{"compound": "TiO(NO3)2", "space_group": "I-4", "method": "ML-r2SCAN+rVV10", "formation energy per atom [eV/atom]": -1.1}
{"compound": "In3ClF2", "space_group": "P21/m, no. 11", "method": "ML-r2SCAN+rVV10", "formation energy per atom [eV/atom]": -1.6}